Values estimated by a neural network for real and hypothetical materials (not simulated directly).

## NbNpFr3Cl9 in P3m1, trigonal
ML-r2SCAN+rVV10 results
valence-band separation Ev1 − Ev2 within the VBM spin channel: 0.067 eV

## CoHgRb2Cl6 in C2/c, monoclinic
ML-r2SCAN+U+rVV10 results
valence-band separation Ev1 − Ev2 within the VBM spin channel: 0.067 eV

## RuOCl2 in Pmm2, orthorhombic
ML-r²SCAN results
valence-band separation Ev1 − Ev2 within the VBM spin channel: 0.005 eV

## MnCo5O12 in Pm, monoclinic
ML-r2SCAN+U results
valence-band separation Ev1 − Ev2 within the VBM spin channel: 0.050 eV

## V3NbO10 in P2_1, monoclinic
ML-r²SCAN results
valence-band separation Ev1 − Ev2 within the VBM spin channel: 0.008 eV

## C12H10CuN6O2 in C2/c, monoclinic
ML-r2SCAN+rVV10 results
valence-band separation Ev1 − Ev2 within the VBM spin channel: 0.009 eV

## Rb2GaFeCu3Cl12 in R32
ML-r2SCAN+U+rVV10 results
valence-band separation Ev1 − Ev2 within the VBM spin channel: 0.042 eV

## GaNiCsF6 in Imma, orthorhombic
ML-r2SCAN+U results
valence-band separation Ev1 − Ev2 within the VBM spin channel: 0.121 eV

## Fe3LaCd2O8 in Pmc2_1, orthorhombic
ML-r2SCAN+U results
valence-band separation Ev1 − Ev2 within the VBM spin channel: 0.032 eV

## MnSnF6 in R-3, rhombohedral
ML-r2SCAN+U results
valence-band separation Ev1 − Ev2 within the VBM spin channel: 0.032 eV

## GaMoO4 in P1, triclinic
ML-r2SCAN+U results
valence-band separation Ev1 − Ev2 within the VBM spin channel: 0.327 eV

## NpNiRbO6 in P312, trigonal
ML-r²SCAN results
valence-band separation Ev1 − Ev2 within the VBM spin channel: 0.157 eV

## MnHgTe3O12 in Pban, orthorhombic
ML-r2SCAN+U results
valence-band separation Ev1 − Ev2 within the VBM spin channel: 0.004 eV

## CeLi2NaF6 in R3, rhombohedral
ML-r2SCAN+U results
valence-band separation Ev1 − Ev2 within the VBM spin channel: 2.105 eV

## Ac3Pa3V6In2Se6O42 in I-4
ML-r2SCAN+U results
valence-band separation Ev1 − Ev2 within the VBM spin channel: 0.016 eV

## MgCuCsS2 in I-4m2, tetragonal
ML-r²SCAN results
valence-band separation Ev1 − Ev2 within the VBM spin channel: 0.019 eV

## FeAsF5 in C2/c, monoclinic
ML-r2SCAN+U results
valence-band separation Ev1 − Ev2 within the VBM spin channel: 0.893 eV

## K2CaCoF6 in P4/mmm
ML-r2SCAN+U results
valence-band separation Ev1 − Ev2 within the VBM spin channel: 0.014 eV

## NpLiRbS3 in Cmcm, orthorhombic
ML-r2SCAN+rVV10 results
valence-band separation Ev1 − Ev2 within the VBM spin channel: 0.003 eV

## MgMn6Mo4O18 in P3
ML-r2SCAN+U results
valence-band separation Ev1 − Ev2 within the VBM spin channel: 0.012 eV

## K3CaCr2O8H in C2/m
ML-r2SCAN+U results
valence-band separation Ev1 − Ev2 within the VBM spin channel: 0.018 eV

## MnKPoO6 in P312, trigonal
ML-r²SCAN results
valence-band separation Ev1 − Ev2 within the VBM spin channel: 0.053 eV

## Pu2H2F3Cl in P3m1, trigonal
ML-r2SCAN+rVV10 results
valence-band separation Ev1 − Ev2 within the VBM spin channel: 0.009 eV

## Cr2Rb2O7 in C2, monoclinic
ML-r2SCAN+U results
valence-band separation Ev1 − Ev2 within the VBM spin channel: 0.009 eV

## FeLiRbCl4 in P-1, triclinic
ML-r2SCAN+U+rVV10 results
valence-band separation Ev1 − Ev2 within the VBM spin channel: 0.327 eV

## C8H20N2RuO6 in P2_1/c, monoclinic
ML-r2SCAN+rVV10 results
valence-band separation Ev1 − Ev2 within the VBM spin channel: 0.003 eV

## La2CeK3Se6 in Pmc2_1, orthorhombic
ML-r2SCAN+rVV10 results
valence-band separation Ev1 − Ev2 within the VBM spin channel: 1.468 eV

## Ti2CoAg2S6 in C2/m, monoclinic
ML-r²SCAN results
valence-band separation Ev1 − Ev2 within the VBM spin channel: 0.087 eV

## Rb2KFeBr6 in Immm
ML-r2SCAN+U+rVV10 results
valence-band separation Ev1 − Ev2 within the VBM spin channel: 0.014 eV

## Cs2NaCuCl6 in P21
ML-r2SCAN+rVV10 results
valence-band separation Ev1 − Ev2 within the VBM spin channel: 0.004 eV

## MoZnF6 in P-31c, trigonal
ML-r2SCAN+U results
valence-band separation Ev1 − Ev2 within the VBM spin channel: 0.000 eV

## Cu4GeO4 in Pcca, orthorhombic
ML-r2SCAN+U results
valence-band separation Ev1 − Ev2 within the VBM spin channel: 0.003 eV